Approximate values: calculated results with some random noise added.

Estimated CBO (ZrSe2 relative to HfSeS) for monolayer ZrSe2 stacked on monolayer HfSeS (approximate r2SCAN+rVV10 with HSE06 band edges): about -0.2 eV.
Using approximate r2SCAN+rVV10 with HSE06 band edges, we find that the CBO (Ca(OH)2 relative to HfSeS) for Ca(OH)2 on HfSeS is about 3.85 eV.
Within the approximate r2SCAN+rVV10 with HSE06 band edges approximation, the CBO (PtSTe relative to HfS2) for monolayer PtSTe stacked on monolayer HfS2 (remark: unreliable, as it has next to no gap) takes the value 1.37 eV.
Approximate r2SCAN+rVV10 with HSE06 band edges CBO (ZrNCl relative to phosphorene) for monolayer ZrNCl stacked on monolayer phosphorene: -1.18 eV.
With exchange and correlation described by approximate r2SCAN+rVV10 with HSE06 band edges, the CBO (MoSe2 relative to WSeTe) for monolayer MoSe2 stacked on monolayer WSeTe is about -0.8 eV.
The predicted CBO (Mo0.75W0.25Se2 relative to WSSe) for Mo0.75W0.25Se2 on WSSe, using approximate r2SCAN+rVV10 with HSE06 band edges, is about -0.1 eV.
Result for monolayer PtTe2 stacked on monolayer PdSe2, approximate r2SCAN+rVV10 with HSE06 band edges level, CBO (PtTe2 relative to PdSe2): about -0.29 eV.
Approximate r2SCAN+rVV10 with HSE06 band edges | monolayer SnSe stacked on monolayer BiBrTe | CBO (SnSe relative to BiBrTe) | 1.24 eV
Within approximate r2SCAN+rVV10 with HSE06 band edges, the CBO (BiOBr relative to In2Se3-tet) for monolayer BiOBr stacked on monolayer In2Se3-tet comes to about -0.8 eV.
Approximate r2SCAN+rVV10 with HSE06 band edges puts the CBO (ZrSeS relative to MoTeSe) for ZrSeS on MoTeSe at about -0.7 eV.
Our approximate r2SCAN+rVV10 with HSE06 band edges estimate of the CBO (TeO2 relative to phosphorene) for monolayer TeO2 stacked on monolayer phosphorene is about 1.1 eV.
With approximate r2SCAN+rVV10 with HSE06 band edges, the CBO (WS2 relative to WSi2N4) for monolayer WS2 stacked on monolayer WSi2N4 is about -0.8 eV.
For monolayer BN stacked on monolayer Ca(OH)2, the CBO (BN relative to Ca(OH)2) expected from approximate r2SCAN+rVV10 with HSE06 band edges is about 0.1 eV.
Next is monolayer SnSe stacked on monolayer SnSe2 (remark: unreliable, as it has next to no gap), where approximate r2SCAN+rVV10 with HSE06 band edges puts the CBO (SnSe relative to SnSe2) at 0.82 eV.
